Estimates, from a fitted model

For each compound: ML-estimated energy gap [eV]; ML-estimated Debye characteristic temperature [K]; ML-estimated volume per atom V₀ [Å³]; ML-estimated thermal conductivity [W/(m K)]
VReS4: 0.77, 272, 17.30, 13.3
Zn1.99Cd0.01SnSiAs4: 1.3, 313, 23.2, 3.97
Al0.41In0.59N: 2.4, 514, 13.08, 20.6
Ga1.75Hg0.25O3: 3.9, 443, 11.04, 5.3
Nd0.94Yb0.06VO4: 3.7, 395, 14.39, 6.6
CaTa0.6Nb1.4Bi2O9: 3.6, 365, 13.31, 1.13
NdHSe: 1.9, 321, 18.41, 3.23
Mg2Ge0.12Si0.88: 0.79, 563, 21.4, 4.52
Fe2C3.5Ge3.5S2O7: 3.0, 308, 17.54, 4.15
Nd0.92La0.08OBr: 4.9, 256, 20.6, 2.02
ZrGe0.9Si0.1O4 (space group I4_1/amd): 6.1, 607, 11.26, 9.0
Ge2Te3: 1.0, 149, 30.8, 3.29
PdSi3P3: 1.5, 482, 17.80, 8.2
Ca2CeRuO6: 1.4, 445, 12.92, 2.84
SnPbSe3: 0.66, 167, 26.7, 0.74
Ca0.9Ni0.1O: 4.4, 625, 13.56, 6.3